Calculated results with some random noise added

Compound; Symmetry; System; Theory; Remark; Result
m-HfO2; -; (Nb_Hf + N_i) complex; approximate HSE06; "Nb_Hf–N_i(-3) can rearrange into a lower defect; Nb_Hf–N_i can rearrange into a lower defect; N_i(-3) can rearrange into a lower defect; the host may rearrange around N_i(-3); N_i can rearrange into a lower defect"; pairing energy ((Nb_Hf-N_i)³⁻ from Nb_Hf⁰ + N_i³⁻, energy cost of separating the pair) 0.27 eV
wurtzite GaN; P63mc; Mn on Ga's site next to P on N's site; approximate HSE06; -; pairing energy ((Mn_Ga-P_N)⁻ from Mn_Ga⁻ + P_N⁰, energy cost of separating the pair) 0.25 eV
ordered Hf0.5Zr0.5O2; Pc; (H_i + O_i) complex, an ordered alloy; approximate HSE06; -; pairing energy ((H_i-O_i)²⁺ from H_i⁺ + O_i⁺, energy cost of separating the pair) 0.2 eV
alpha-Al2O3; -; (Ge_Al + La_Al) complex; approximate HSE06; -; pairing energy (neutral pair from neutral constituents, energy cost of separating the pair) 0.14 eV
Ga2O3; C2/m; carbon hopping between interstitial positions, β-phase, net charge +4; approximate r2SCAN; -; migration barrier height along [0 1 0] 1.28 eV
baddeleyite (ZrO2); -; (F_O + Ti_Zr) complex; approximate HSE06; -; pairing energy ((F_O-Ti_Zr)⁺ from F_O⁺ + Ti_Zr⁰, energy cost of separating the pair) 0.15 eV